Surrogate-model predictions

P42/nmc ZrO2(101) on P-3m1 ZrS2(0001) by ML-predicted r2SCAN+rVV10 => work of separation per unit area 0.47 J m⁻²
hexagonal Nb2AlC(10-10) deposited on tetragonal ZrH2(112) by ML-predicted r2SCAN+rVV10 => work of separation per unit area 1.68 J m⁻²